Within ML-PBEsol, tetragonal ZnRh₅Se₂ (space group I4/mcm) is found to have a predicted band gap of 0.00 eV.
rhombohedral Sc₇AuS₆ (space group R3̄) was studied in ML-r2SCAN, where its predicted band gap equals 0.00 eV.
hexagonal Tc₂WHf (space group P6̄) was studied in ML-r2SCAN, where its predicted band gap equals 0.00 eV.
tetragonal NaPuMoO₈Se (space group I4̄) was studied in ML-r2SCAN+U, where its predicted band gap equals 1.25 eV.
rhombohedral Ga₃CdMo₆N₂ (space group R32) was studied in ML-r2SCAN, where its predicted band gap equals 0.00 eV.
Within ML-r2SCAN, tetragonal Lu₁₅C₁₄ (space group I4/mmm) is found to have a predicted band gap of 0.00 eV.
Within ML-r2SCAN+U, orthorhombic NiCuFrF₆ (space group Imma) is found to have a predicted band gap of 0.70 eV.
Within ML-r2SCAN, orthorhombic TaBa₂RbO₅ (space group Immm) is found to have a predicted band gap of 3.58 eV.